Surrogate-model predictions

| Crystal | Method | Remark | Result |
|---|---|---|---|
| Au(111)/B-ended MoB2(0001) | ML-r²SCAN+rVV10 | this method has passed no lab check, and failed one on pairs that react | separation work 2.44 J m⁻² |
| I4/mmm TiAl3(001) on P63/mmc Ta2AlC(0001) | ML-r²SCAN+rVV10 | - | ideal work of separation (W_sep) 4.88 J m⁻² |
| ferroelectric orthorhombic HfO2(110) deposited on rhombohedral InBO3(10-14) | ML-r²SCAN+rVV10 | - | ideal work of separation (W_sep) 2.37 J m⁻² |
| cubic RuAl(100) deposited on orthorhombic FeAl3Si2(001) | ML-r²SCAN+rVV10 | - | ideal work of separation (W_sep) 6.26 J m⁻² |
| F-43m ZnTe(110) on R-3m B(10-11) | ML-r²SCAN+rVV10 | - | ideal work of separation (W_sep) 1.66 J m⁻² |
| tetragonal W5Si3(110) deposited on GaSe(0001) (P63/mmc) | ML-r²SCAN+rVV10 | this method failed a lab check: work of separation | ideal work of separation (W_sep) 0.81 J m⁻² |
| rhombohedral GeTe(11-20) deposited on tetragonal Cu2HgSiTe4(110) | ML-r²SCAN+rVV10 | - | ideal work of separation (W_sep) 0.67 J m⁻² |
| cubic PtAl(100) deposited on tetragonal CuBSe2(110) | ML-r²SCAN+rVV10 | this method failed a lab check: work of separation | ideal work of separation (W_sep) 0.79 J m⁻² |
| cubic ScSe(100) deposited on hexagonal Zr(0001) | ML-r²SCAN+rVV10 | - | ideal work of separation (W_sep) 2.16 J m⁻² |
| Fm-3m YSe(100) on P63/mmc InGaO3(11-20) | ML-r²SCAN+rVV10 | this method failed a lab check: work of separation | ideal work of separation (W_sep) 2.46 J m⁻² |
| hexagonal Zr(0001) deposited on trigonal Ag2F(10-10) | ML-r²SCAN+rVV10 | - | ideal work of separation (W_sep) 4.05 J m⁻² |
| tetragonal BaTe3(100) deposited on orthorhombic BaCl2(001) | ML-r²SCAN+rVV10 | - | ideal work of separation (W_sep) 0.31 J m⁻² |